These calculated values have been blurred a little, so none is exact.

Estimated transition level above valence band (0/-1) for a tin vacancy defect ($\mathrm{Vac_{Sn}}$) in rutile stannic oxide (P4$_2$/mnm) (remark: v_Sn(0) can rearrange into a lower defect; the host may rearrange around v_Sn(0); the host may rearrange around v_Sn(-1); v_Sn can rearrange into a lower defect) (approximate DFT-HSE06): about 1.70 eV.
Approximate DFT-r2SCAN puts the transition level above valence band (+1/0) for C on Ga's site next to Mn on Ga's site in wurtzite GaN (P63mc) at 1.16 eV.
The approximate DFT-r2SCAN transition level above valence band (0/-1) for N on P's site next to interstitial H in zinc-blende GaP (F-43m) is 1.37 eV.
The approximate DFT-r2SCAN data give the transition level above valence band (-1/-2) for an aluminum vacancy defect complexed with the hydrogen interstitial ($\mathrm{Vac_{Al}}$–$\mathrm{H_{i}}$) in zincblende aluminium arsenide (F$\bar{4}$3m) (remark: v_Al–H_i can rearrange into a lower defect) as about 1.4 eV.
Density functional theory with approximate DFT-r2SCAN puts the transition level above valence band (+5/+3) for hafnium at the indium position complexed with nitrogen at the oxygen position ($\mathrm{Hf_{In}}$–$\mathrm{N_{O}}$) in c-indium sesquioxide (remark: Hf_In–N_O(+5) has rearranged away from the named sites; Hf_In–N_O(+5) may not be converged; Hf_In–N_O(+3) has rearranged away from the named sites) at about -0.62 eV.
Q: What is the approximate DFT-r2SCAN transition level above valence band (+3/+2) for lanthanum at the hafnium position complexed with nitrogen at the oxygen position ($\mathrm{La_{Hf}}$–$\mathrm{N_{O}}$) in monoclinic hafnium dioxide (remark: the host may rearrange around La_Hf–N_O(+3); La_Hf–N_O(+2) has rearranged away from the named sites; the host may rearrange around La_Hf–N_O(+2))? A: about 0.61 eV.
The entry for a hafnium–oxygen divacancy ($\mathrm{Vac_{Hf}}$–$\mathrm{Vac_{O}}$) in monoclinic hafnium zirconate (Pc, ordered alloy phase) (remark: the host may rearrange around v_Hf–v_O(+1); the host may rearrange around v_Hf–v_O(0)) records the approximate DFT-r2SCAN transition level above valence band (+1/0) as 0.25 eV.
Next is nitrogen at the oxygen position complexed with nitrogen at the oxygen position ($\mathrm{N_{O}}$–$\mathrm{N_{O}}$) in alpha-quartz germanium oxide (remark: the host may rearrange around N_O–N_O(+2)), where approximate DFT-HSE06 puts the transition level above valence band (+2/+1) at 1.34 eV.
